Estimates, from a fitted model

For each compound: ML-estimated fundamental gap [electron volts]; ML-estimated enthalpy of formation from the elements [eV atom⁻¹]; ML-estimated thermal conductivity [W/(m K)]; ML-estimated ε_∞
Nd₄AlSbS₉, 2.2, -1.84, 0.75, 6.8
Zn₂.₇₃Al₀.₁₇₆₄Ga₀.₀₀₃₆N₂, 1.8, -0.24, 6.1, 6.3
ScTlTe1.9S0.1 (R-3m), 0.64, -1.04, 0.88, 11
ErScO₃, 5.9, -3.94, 2.78, 4.1
K₂LiNbS₄, 3.0, -1.37, 1.20, 3.9
FeNiP₂O₇, 3.2, -2.16, 3.56, 3.0
Tl₀.₉₅Cs₀.₀₅Br, 2.9, -0.94, 0.409, 5.2
Pr3PS5O2, 2.8, -2.30, 1.22, 5.5
Ga₃AsP₂, 2.1, -0.48, 25.6, 10
K2Tl2SnS4, 2.3, -0.83, 0.63, 5.2
Na₀.₆₈K₀.₃₂AsSe₂, 1.9, -0.62, 0.89, 6.2
Ga₀.₉₅Al₀.₀₅N, 3.4, -0.77, 48.3, 5.0
Li3LaMnAs2O5, 2.4, -2.17, 1.74, 4.4
Zn₃B₁.₆Al₀.₄O₆, 3.0, -2.30, 4.96, 3.0
Fe₀.₇₅Mn₀.₂₅S, 1.2, -0.65, 4.20, 9
Ni₀.₃₁O₆Sr₂TeZn₀.₆₉, 4.0, -2.30, 1.90, 3.7
SrMgBeWO₆, 3.6, -2.89, 2.98, 4.0
CdIn₁.₇₅Ga₀.₂₅S₄, 2.4, -0.80, 2.53, 6.1
Rb₂PdS₂ (Immm, No. 71), 1.8, -1.06, 1.71, 5.0
Cd3Cs2I8, 3.3, -1.04, 0.327, 3.7
Na₀.₉₉K₀.₀₁FeO₂ (R3̄m, No. 166), 2.1, -1.81, 7.2, 4.5
KPrSnS₄, 2.5, -1.45, 1.08, 5.0
Be0.15Mn0.85O, 3.7, -2.14, 4.33, 4.3
Ca₁.₂Er₀.₀₀₁Mg₀.₇₉₉Ge₂O₆, 5.4, -2.60, 4.23, 3.1
GdO2, 5.0, -3.28, 5.3, 4.3
Mg0.06TiZn0.94F6 (R-3), 5.5, -3.28, 2.95, 2.4
ZnIn₄As₄S, 0.76, -0.40, 5.00, 10
Zn₀.₈₅Pt₀.₁₅I₂, 2.5, -0.63, 0.91, 4.5
TlCo0.75Al0.25Mo2O8, 2.2, -1.84, 1.68, 4.2
Rb2V2HgMo2O13, 2.7, -2.06, 1.23, 3.7
K₂Si₂Ge₆O₁₇, 5.3, -2.29, 3.12, 2.7
KAu (potassium auride) (Pm3̄m, No. 221), 1.8, -0.26, 8.0, 7.1